## CsSeS3 in C2
ML-r2SCAN+rVV10 results
zero point energy: 31.8 meV/atom

## Bi3Ga5O12 in P-1
ML-r2SCAN+U shifted to the HSE06 gap results
refractive index at 589 nm: 2.18

## LuFeBC in Pmc21
ML-r2SCAN meta-GGA results
interband ε2 (1.5 eV): 18.2

## antimony pentaselenide in I222
ML-HSE06 hybrid DFT results
reflectance below the gap: 0.232

## Zr10OV10 in P3
ML-r2SCAN meta-GGA results
density: 6.34 g/cm³

## Zn6Cu4P8Pd3Pt in P4mm
ML-r2SCAN+rVV10 results
reflectance (450 nm): 41.1 %

## NpSe3 in P21/m
ML-r2SCAN+rVV10 and r2SCAN results
electron polaron mass: 1.50 m_e

## In4ScSe4 in I-42m
ML-r2SCAN meta-GGA results
Debye temperature: 138 K

## W3Ni2 in I4/mmm
ML-r2SCAN meta-GGA results
interband ε2 (2 eV): 28.5

## CaCoPdO4 in Imma
ML-r2SCAN+U results
vibrational free energy (50 K): 64.1 meV/atom

## ScNbRu in Cmcm
ML-r2SCAN meta-GGA results
interband ε2 (0.5 eV): 49

## ZnNi3Ga2 in P63/mmc
ML-r2SCAN meta-GGA results
lowest plasma frequency: 4.54 eV

## Ca2Ir4GaSi3 in P-4m2
ML-r2SCAN meta-GGA results
resistivity times mean free path along worst axis: 30.6 ×10⁻¹⁶ Ω m²

## Cr2PdAu6 in C2/m
ML-r2SCAN meta-GGA results
vibrational free energy (200 K): -14.8 meV/atom

## ZnGe2 in P43212, at 300 K
ML-r2SCAN meta-GGA results
four phonon percent of heat carrying phonons scattering: 7.6

## interface of AlN with Mg0.25Cd0.125Zn0.625O grown on GaN(0001)
ML-HSE06 + SOC results
estimated second layer's gap: 2.76 eV